{"compound": "Ir(111)/orthorhombic perovskite-structured LaInO3(001) interface", "method": "ML-r²SCAN+rVV10 with HSE06 band edges", "n-type SBH [eV]": 1.94}
{"compound": "CuAu(101) on MgF2(110) (rutile structure)", "method": "ML-r²SCAN+rVV10 with HSE06 band edges", "n-type SBH [eV]": 3.19}
{"compound": "Re(0001)/pseudobrookite-structured Ta3N5(110) interface", "method": "ML-r²SCAN+rVV10 with HSE06 band edges", "n-type SBH [eV]": 0.42}
{"compound": "Ag(001)/orthorhombic perovskite-structured NaTaO3(010) interface", "method": "ML-r²SCAN+rVV10 with HSE06 band edges", "n-type SBH [eV]": 0.59}
{"compound": "Cu(001)/orthorhombic perovskite-structured LaGaO3(120) interface", "method": "ML-r²SCAN+rVV10 with HSE06 band edges", "n-type SBH [eV]": 2.34}
{"compound": "Fe(110)/rock salt-structured BaO(110) interface", "method": "ML-r²SCAN+rVV10 with HSE06 band edges", "n-type SBH [eV]": 0.14}
{"compound": "Pt(001)/TiO2(110) (brookite type) interface", "method": "ML-r²SCAN+rVV10 with HSE06 band edges", "n-type SBH [eV]": 0.80}
{"compound": "Ag(111)/wurtzite-structured AlN(11−20) interface", "method": "ML-r²SCAN+rVV10 with HSE06 band edges", "n-type SBH [eV]": 3.01}
{"compound": "Ir(001)/BN(0001) (layered boron nitride type) interface", "method": "ML-r²SCAN+rVV10 with HSE06 band edges", "n-type SBH [eV]": 4.08}
{"compound": "Tl(0001) on Sr2TiO4(001) (K2NiF4 structure)", "method": "ML-r²SCAN+rVV10 with HSE06 band edges", "n-type SBH [eV]": 0.93}
{"compound": "Bi(0001) on AlN(11−20) (wurtzite structure)", "method": "ML-r²SCAN+rVV10 with HSE06 band edges", "n-type SBH [eV]": 3.25}
{"compound": "Cr(110) on PbWO4(101) (scheelite structure)", "method": "ML-r²SCAN+rVV10 with HSE06 band edges", "n-type SBH [eV]": 1.27}